{"formula": "Sn(101)/monolayer BiOBr junction", "xc": "ML-r2SCAN+rVV10", "unrelaxed work of separation W_sep [J m⁻²]": 0.26}
{"formula": "MoSeS", "sg": "Cm", "case": "(110) surface", "xc": "ML-r2SCAN+rVV10", "E_surf [J m⁻²]": 1.38}
{"formula": "MoHg7P13", "sg": "P-3", "xc": "ML-HSEsol", "estimated band gap Eg [eV]": 0.00}
{"formula": "MgNb3N4", "sg": "Pm-3m", "case": "(221) surface", "xc": "ML-r2SCAN", "E_surf [J m⁻²]": 1.85}
{"formula": "Ga(N2)F2", "sg": "P-1", "xc": "ML-r2SCAN+U+rVV10", "hole effective mass mh* [m_e]": 6.9}
{"formula": "Ni", "sg": "Fm-3m", "case": "dilute As solute", "xc": "ML-r2SCAN", "enthalpy of dissolution of the solute from its elemental form [eV]": -0.35}
{"formula": "Mg4PdO6", "sg": "R-3c", "xc": "ML-r2SCAN", "hole effective mass mh* [m_e]": 2.68}
{"formula": "amorphous GaSiAsTeS (atomic ratio Ga:Si:As:Te:S = 6:29:14:14:37)", "xc": "ML-r2SCAN+D3", "remark": "a learned potential made the glass", "estimated electronic band gap ignoring tail states [eV]": 1.86}
{"formula": "Fe4CoGe4O14", "sg": "I4_1/amd", "xc": "ML-r2SCAN+U, with HSE06's ε∞", "low-frequency dielectric constant": 12.6}
{"formula": "Hf5CuGe3 (10-10) surface", "sg": "P6_3/mcm", "xc": "ML-r2SCAN", "E_surf [J m⁻²]": 1.67}
{"formula": "LaHfNbO5", "sg": "Pca2_1", "xc": "ML-r2SCAN+rVV10", "conduction-band effective mass [m_e]": 2.18}
{"formula": "Ta(Te) alloy at 550 K", "xc": "ML-r2SCAN", "Gibbs energy of GB segregation [eV]": -0.96}
{"formula": "MnSi3 on amorphous HfO2 with 2 O/nm² between them", "xc": "ML-r2SCAN", "remark": "a learned potential made the glass", "unrelaxed work of separation [J m⁻²]": 2.50}
{"formula": "Ru-doped hcp-Co at 800 K", "xc": "ML-r2SCAN", "Gibbs energy of GB segregation [eV]": -0.20}
{"formula": "MnNi3Pd", "sg": "P-1", "xc": "ML-r2SCAN", "plasma frequency ωp [eV]": 4.49}
{"formula": "tin (Sn)", "sg": "I4_1/amd", "case": "dilute solid solution of iron", "xc": "ML-r2SCAN", "enthalpy of dissolution of the solute from its elemental form [eV]": 1.41}
{"formula": "Cs4K2V3Cu3S12", "sg": "P-1", "xc": "ML-r2SCAN+rVV10", "remark": "without LO-TO splitting", "ω_max(Γ) [1/cm]": 503}
{"formula": "TaPt5Sn2", "sg": "P-4m2", "xc": "ML-r2SCAN", "plasma frequency ωp [eV]": 3.09}
{"formula": "calcium titanium oxide (CaTiO3)", "sg": "R-3c", "case": "(10-14) face, from the bulk band edges", "xc": "ML-HSE06", "VBM depth below vacuum [eV]": 7.50}
{"formula": "amorphous Mg0.9Si0.1O1.1 on Si", "xc": "ML-r2SCAN with hybrid band edges", "remark": "a learned potential made the glass; this method failed a lab check", "barrier height for electrons going from the semiconductor to the insulator [eV]": 1.51}
{"formula": "In0.125Ga0.875As0.0625P0.9375/In0.4375Al0.5625As0.5P0.5 interface on In0.25Al0.75As(001)", "xc": "ML-HSE06 + spin-orbit coupling", "remark": "this method failed a lab check", "barrier height for electrons going from the first layer to the second layer [eV]": 0.21}
{"formula": "Mg2Zr3B2N3", "sg": "I4/mmm", "xc": "ML-r2SCAN", "G [GPa]": 138}
{"formula": "Ni5SnIr2PtW2 (100) surface", "sg": "P4/mmm", "xc": "ML-r2SCAN", "E_surf [J m⁻²]": 2.31}
{"formula": "pyrochlore Bi2Ir2O7(100) on top of orthorhombic YAlO3(100)", "xc": "ML-r2SCAN+rVV10 with HSE06 band edges", "remark": "this method failed a lab check", "n-type Schottky barrier height [eV]": 4.26}